These calculated values have been blurred a little, so none is exact.

System: v_Ti-mediated Co_Ti diffusion in TiSi₂ (No. 70, C54) (remark: The search reached its limit of time before it had tried every likely hop, so a lower path is likelier than usual); functional: approximate r²SCAN; upper bound on the migration barrier (in all three dimensions): 4.43 eV.
The table lists the approximate r²SCAN upper bound on the migration barrier (in all three dimensions) for v_Ta-mediated Au_Ta diffusion in TaN (No. 187, WC-type) as 4.05 eV.
The entry for S interstitial migration in HfO₂ (No. 29, polar orthorhombic, -2 charge state) records the approximate r²SCAN upper bound on the migration barrier (in all three dimensions) as about 2.47 eV.
In approximate r²SCAN, the upper bound on the migration barrier (in all three dimensions) associated with S migration by the vacancy mechanism in GeO2 (P3121, α-quartz, on O's site, paired with a vacancy of O, charge 0) (remark: The program warned of excitonic_instability at the lowest form or on the highest hop, so an electronic state may not be the lowest; At the highest saddle the closed shell isn't the lowest electronic state) is 3.84 eV.
Note on La migration by the interstitial mechanism in InGaAs2 (P-4m2, ordered zinc-blende, charge +3): upper bound on the migration barrier (in all three dimensions) with approximate r²SCAN is about 1.1 eV.
Using approximate r²SCAN, we find that the upper bound on the migration barrier (in all three dimensions) for H interstitial migration in HfZrO₄ (No. 7, ordered ferroelectric, -1 charge state) is about 1.41 eV.
Entry for v_La-mediated Ge_La diffusion in La₂O₃ (No. 164, hexagonal, -2 charge state) (remark: The lowest form's or the saddle's largest moves, in the smaller cell and then in HSE06, add up to over 0.8 Å, so HSE06's value is less sure): approximate r²SCAN upper bound on the migration barrier (in all three dimensions) = 3.2 eV.
